GdYSc3C2 (P63/mmc) was studied in ML-DFT (r2SCAN), where its sunlight absorbed by an opaque piece equals 57.2 %.

Within ML-DFT (r2SCAN), Bi8Ir2Sn (Immm) is found to have a sunlight absorbed by an opaque piece of 36.2 %.

Within ML-DFT (r2SCAN), La3Ag4Sn intermetallic (R-3m) is found to have a sunlight absorbed by an opaque piece of 43.9 %.

La2Ir5AlCr2 intermetallic (P4/mbm) was studied in ML-DFT (r2SCAN), where its sunlight absorbed by an opaque piece equals 41.4 %.